film of SrTe(100) [Fm-3m] on BaTiO3(110) [P4mm], lattice match 2 by ML-r2SCAN+rVV10 with HSE06 band edges => conduction band offset Ec(SrTe) − Ec(BaTiO3) 1.55 eV